Ta₂N(10-10) on trigonal Si₃N₄(10-10) by ML-r²SCAN+rVV10 with HSE06 band edges (remark: this method failed a lab check) -> Schottky barrier Φ_n 3.7 eV